We used a machine-learned model to estimate what the named method would give for every value below; these are not calculations or measurements. Some random noise has been added.

For a film of Al(001) on molybdenum disilicide-type MoSi2(001) with 1.1e15 atoms/cm² of H at the interface (remark: this method has passed no lab check, and failed one on pairs that react), the relaxed interfacial work of separation expected from surrogate r2SCAN+rVV10 is 0.9 J/m².
We report the surrogate r2SCAN+rVV10 film-substrate work of separation (including relaxation, with the impurity remaining on the surface where it is more stable) for the Ag(001)/Fe2P-type Pd2Si(11-21) junction incorporating 2.8 atoms of C per square nanometre (remark: this method has passed no lab check, and failed one on pairs that react) as about 2.01 J/m2.
With surrogate r2SCAN, the work of adhesion (energy per area to part the interface into relaxed surfaces, leaving the impurity where the energy is lower) for an overlayer of Mo(110) on X1 oxyorthosilicate-type La2SiO5(100) with an amount of Cl equivalent to 0.87 ML at the buried interface (remark: not checked against measurements) is 0.3 J/m2.
What does surrogate r2SCAN give for the relaxed work of separation of a film of Ba(110) on β-NaFeO2-type MgSiN2(100) with 1.4e15 Cl atoms per square centimetre at the interface (remark: not checked against measurements)? 0.05 J/m².
The table lists the surrogate r2SCAN relaxed work of separation (cost per unit area of detaching the film, with the impurity on the more favourable face) for the Cu(111)/monoclinic tungsten trioxide-type WO3(010) boundary decorated with a sheet density of 7.2e14 S atoms per cm² (remark: not checked against measurements) as 0.1 J/m2.
